Machine-learning estimates, not calculations

Task: estimate the ML-predicted r2SCAN+rVV10 result for Im-3m Fe(100) on F-43m CdSe(100) (remark: this method failed a lab check: work of separation).
Answer: work of separation 1.63 J/m²

Q: What does ML-predicted r2SCAN+rVV10 give for Pa-3 ZnSe2(100) on Im-3 IrAs3(100)?
A: The work of separation is 0.94 J/m².

Q: What does ML-predicted r2SCAN+rVV10 give for the Ta-terminated Ta2N(0001) (ε-Fe2N structure)–Be(0001) interface (remark: this method has passed no lab check, and failed one on pairs that react)?
A: The work of separation is 4.69 J/m².

Q: What does ML-predicted r2SCAN+rVV10 give for Pnnm CrB4(100) on Fm-3m ErSb(100)?
A: The work of separation is 2.62 J/m².